Formula, Space group, System, Theory, Remark, Result
Li₂NbVNi₂O₈, "P2₁, No. 4", (100) slab, ML-DFT-LDA, -, ionization energy 6.04 eV
K₃NaTa₂BeBr₁₆, "P-1, No. 2", -, ML-r²SCAN+rVV10, -, mean electron effective mass 3.5 m_e
La₃V₂P₆, "I4/mmm, No. 139", (001) slab, ML-r2SCAN meta-GGA, -, adsorption energy of O by r2SCAN -0.68 eV
Ibam Ba2ZnAs2(010) on P4/nmm PbClF(001), -, -, ML-r²SCAN+rVV10, this method failed a lab check, work of separation 0.54 J/m²
amorphous Hf₀.₅La₀.₂₉Si₀.₂₁O₁.₈₆, -, -, ML-r²SCAN+rVV10, a learned potential made the glass, formation energy -3.60 eV/atom
C₁₂H₁₅N₅O₅, "P-1, No. 2", -, ML-r²SCAN+rVV10, -, bulk modulus 15.6 GPa
amorphous Hf40Fe25Ti22Nb13 oxide, -, -, ML-r2SCAN meta-GGA, a learned potential made the glass, static dielectric constant 20.8
GaSiAsO5, P1, (101) surface, ML-r2SCAN meta-GGA, -, surface energy 0.64 J/m2
Mg₃NbAsO₈, "P-1, No. 2", -, ML-r²SCAN0, -, electronic permittivity 3.21
Ti6Pb5, P63/mmc, "neutral Ti vacancy, Ti-rich", ML-r2SCAN meta-GGA, -, formation energy 0.76 eV
TiNb₃Cr₃Mo, "Pm, No. 6", -, ML-PBEsol + SOC, -, phonon-limited resistivity at 300 K 27.0 μΩ cm
Ba₂Sr₃CaGe₃, "P2₁, No. 4", -, ML-r2SCAN meta-GGA, without LO-TO splitting, highest zone-center phonon frequency 180 cm-1
"ZnS₁₋ₓTeₓ (x = 0.4375)/HgₓZn₁₋ₓSe (x = 0.5625) heterojunction, strained to Hg₀.₅₆₂₅Zn₀.₄₃₇₅Se (001)", -, -, ML-HSE06 + SOC, this method failed a lab check, hole barrier from the first layer into the second 0.17 eV
CaScInTeSe₆, "C2, No. 5", -, ML-r2SCAN meta-GGA, -, estimated band gap 1.24 eV
LiZnCu3Bi4, P-42m, -, ML-r²SCAN+rVV10, -, shear modulus 20.4 GPa
Na2SiAgPd6, P21/c, (100) surface, ML-r2SCAN meta-GGA, -, work function 3.69 eV
C10H6Y2N2O2, P21/c, -, ML-r²SCAN+rVV10, -, formation energy -0.59 eV/atom
SrNdAlGeO₆, "I-4, No. 82", gallium at an interstitial site, "an ML model of the study of a defect (r²SCAN, against HSE06's band edges, with one trapped carrier's self-interaction removed)", further charges may be stable, "defect's formation energy in mid-gap, under the growth that favours it 5.92 eV"
DyBi₂O₄I, "P4/mmm, No. 123", "tin atom occupying a bismuth lattice site, optimal growth conditions for forming the defect", ML-r²SCAN with HSE06 band edges, further charges may be stable, formation energy with Fermi level in mid gap 1.49 eV
GaCr₅S₈, "F-43m, No. 216", -, ML-r2SCAN meta-GGA, -, plasma frequency 0.92 eV
CuTeO₄·H₂O, "P-1, No. 2", -, ML-r²SCAN and HSE06, -, electronic permittivity 3.43
Au (100) [Fm-3m]/CuBr (100) [F-43m] stack, -, -, ML-r²SCAN+rVV10, this method failed a lab check, work of separation 0.97 J/m²
InGaWO₆, "Fmm2, No. 42", -, ML-DFT (PBEsol), -, formation energy -1.93 eV/atom
Mo₃SCl₇, "P-4, No. 81", "(100) slab, from the bulk band edges", ML-HSE06 hybrid DFT, -, ionization energy 6.94 eV
Y2CuGa3, Cm, -, ML-r2SCAN meta-GGA, -, plasma frequency 3.48 eV
Si(TeO₃)₂, "P2₁/c, No. 14", -, ML-r2SCAN meta-GGA, without LO-TO splitting, highest zone-center phonon frequency 869 cm-1
"NaSbO₃/SrZrₓTi₁₋ₓO₃ (x = 0.25) heterojunction, strained to Ba₀.₅Pb₀.₅HfO₃ (001)", -, -, an ML model of a dielectric-dependent hybrid + SOC, this method failed a lab check, electron barrier from the first layer into the second 1.59 eV
Ge₃RhSi₃, "C2/m, No. 12", -, ML-r2SCAN meta-GGA, -, estimated band gap 0.00 eV
RbDyO₂ (10-14) [R-3m]/ThO₂ (111) [Fm-3m], -, -, ML-r²SCAN+rVV10 with HSE06 band edges, 4f levels left out, valence offset (film less substrate) 0.58 eV
Cu₄GaP₈, "I4₁/a, No. 88", "Cu–Ga antisite pair, charge: 0", ML-r2SCAN meta-GGA, -, energy to exchange two nearby atoms 1.22 eV
stack with a mixed oxide of lithium (50%) and thulium (50%) between amorphous SiO₂ and amorphous HfO₂, -, -, ML-r2SCAN meta-GGA, a learned potential made the glass; this method failed a lab check; the HfO2 is largely crystalline, threshold shift -0.640 V
amorphous Sn₀.₂₄In₀.₁₃Se₀.₆₃, -, -, ML-r2SCAN meta-GGA, a learned potential made the glass, static dielectric constant 18.8